formula	symmetry	case	method	remark	result
Ba3Ca3Tl4P8	Cc	(010) surface, from the bulk band edges	ML-hybrid DFT (HSE06)	-	conduction band minimum below the vacuum level 2.67 eV
YNaTe2	R-3m	-	ML-r2SCAN+rVV10	-	constant-volume specific heat capacity at 298 K 0.262 J g⁻¹ K⁻¹
Rh2PtSnSb2	P63/mmc	-	ML-r2SCAN+rVV10	-	average volume per atom 19.2 Å³ per atom
Tl2Hg2NiCl8	P-1	-	ML-hybrid DFT (HSE06)	-	bandgap calculated with spin–orbit coupling (SOC) 3.37 eV
FeP2 (iron diphosphide)	Pnnm	-	ML-DFT (r2SCAN)	-	intensity of the strongest IR band 1532 km/mol
MgRh	Pm-3m	-	ML-r2SCAN+rVV10	-	volumetric mass density 7.23 g/cm^3
Ta2Cu3Sn5Ru2	P-4m2	-	ML-DFT (r2SCAN)	-	speed of sound (transverse waves) 2.22 km s⁻¹
RbBi(OCN)4	P21212	-	ML-r2SCAN shifted to the HSE06 gap	-	c-axis refractive index at 589 nm 1.81
Mo(NO3)2	Pa-3	-	ML-r2SCAN+U	-	speed of sound (transverse waves) 1.93 km s⁻¹
Cu12Zn3Ga	P4/mmm	-	ML-DFT (r2SCAN)	-	σ_abs/V for a small spherical nanoparticle in water at λ = 400–700 nm 27.0 μm²/μm³
FeRh6Ru	Fm-3m	-	ML-DFT (r2SCAN)	-	ε_2 at 633 nm 35.6
AgLaSe2	Cm	-	ML-r2SCAN shifted to the HSE06 gap	-	optical constant n at 589 nm 3.07
Ba14H34N4O4	P21/m	-	ML-r2SCAN with spin–orbit coupling	-	conduction-band spin splitting Δ_c 0.0 meV
NaAgBi2O4	P21	-	ML-hybrid DFT (HSE06)	-	birefringence 0.143
RbCsIn2Cl4	P2/m	-	ML-r2SCAN+rVV10 shifted to the HSE06 gap	-	energy at which direct absorption first reaches 10 per micrometre 4.40 eV
PdKF5	P-1	-	ML-DFT (r2SCAN)	-	elastic tensor component C33 54 GPa
Nb6CoIn3	Amm2	-	ML-DFT (r2SCAN)	-	volumetric mass density 8.71 g/cm^3
ScTi4N	P-421c	(110) surface	ML-DFT (r2SCAN)	-	mean in-plane tensile surface stress 1.34 N/m
Sc2TeN	R-3m	-	ML-r2SCAN+rVV10	-	cohesive energy of the solid 5.54 eV/atom
P42/ncm AuI(001) contacted by P4/nmm HfSiS(001)	-	-	ML-r2SCAN+rVV10 with HSE06 band edges	this method failed a lab check	Φ_Bp 0.50 eV
ZrV2SnC	P4/mmm	-	ML-DFT (r2SCAN)	-	visible light transmittance of a 10 nm film 22.7 %
strontium lanthanum oxide glass (Sr0.53La0.47O1.235)	-	-	ML-r2SCAN+rVV10	a learned potential made the glass	mean number of nearest neighbours around a cation 5.59
P-3m1 SrMg2Bi2(10-11) deposited on P21/c Ag2SiS3(001)	-	-	ML-r2SCAN+rVV10 with HSE06 band edges	-	ΔE_c (SrMg2Bi2 relative to Ag2SiS3) 0.28 eV
Yb2Tl3In3	P213	-	ML-DFT (r2SCAN)	-	mean imaginary part of the interband dielectric function from 800 to 2500 nm 73.3